None of the values below was calculated or measured; each is a machine-learned estimate of what the named method would yield. Some random noise has been added.

The interfacial work of separation (both surfaces relaxed, impurity retained by the one that binds it more strongly) obtained with ML-estimated r2SCAN+rVV10 for NiAl(110) on SrO-ended SrTiO3(001) with 2.2 B atoms per square nanometre between them (remark: this method failed a lab check: a work of adhesion's change between two substrates) is about 1.90 J/m2.
For an interface holding C at a coverage of 1.83 ML between Bi(0001) and Nb2O5(111) (remark: this method failed a lab check: a work of adhesion's change between two substrates), the film-substrate work of separation (including relaxation, with the impurity remaining on the surface where it is more stable) expected from ML-estimated r2SCAN+rVV10 is 0.7 J/m2.
Turning to Ni at an interstitial site at the interface of TiSi (FeB type) on SiGe(110) (remark: an idealized interface), the ML-estimated r²SCAN interfacial dopant segregation energy amounts to -2.4 eV.
With ML-estimated HSE06, the interstitial trapping energy for one Pd atom in an interstitial position trapped by a vacancy decorated with four Al on adjacent substitutional sites in diamond-cubic Ge (Fd-3m) (remark: all defects neutral) is 3.3 eV.
For the C-on-Si substitution at the interface between Li (bcc) and SiGe(001) (remark: an idealized interface), the interfacial segregation energy (energy at the preferred interface site, taking the semiconductor interior as zero) at the ML-estimated r²SCAN level of theory is -0.8 eV.
The value we adopt for the ML-estimated r2SCAN+rVV10 relaxed work of separation of the Al(111)/TaB(101) stack with F at 7.6 atoms per nm² between the layers (remark: this method has passed no lab check, and failed one on pairs that react) is 2.33 J/m2.
